At the ML-r2SCAN level, hexagonal B₂C₁₂Cs [P6/m] shows an interband contribution to ε_2 at 1.25 eV of 1.52.

At the ML-r2SCAN level, Ca2PdSn3 [Pmm2] shows an optical reflectivity R at 633 nm of 51.5 %.

At the ML-r2SCAN level, triclinic Ge₃P₂Pt [P1] shows an energy harvesting figure of merit in the optimum orientation of 0.42 GPa.

According to ML-LDA, tetragonal AlAsNi₅ [P4/mmm] has an average volume per atom of 11.6 Å³ per atom.

According to ML-r2SCAN, tetragonal HfPt₇Si₂ [I4/mmm] has a density of electronic states at ε_F of 0.225 per eV per atom.

According to ML-r2SCAN+rVV10 shifted to the HSE06 gap, orthorhombic AgCsHfSe₃ [Cmcm] has a static electronic birefringence of 0.37.

According to ML-HSE06, BaZnTaN3 [Cc] has a mass density of 7.22 g/cm^3.

At the ML-r2SCAN+rVV10 level, Sr-terminated orthorhombic perovskite-structured SrHfO₃(010) with a Co(0001) overlayer (remark: this method failed a lab check) shows a work of adhesion (limited to the metal's work of cohesion) of 1.17 J/m².